Surrogate-model predictions

surrogate HSE06 predicts that interstitial Cu next to interstitial O in α-Al2O3 has a binding energy associated with Cu_i(+1) + O_i(-1) → Cu_i–O_i(0) of 1.54 eV.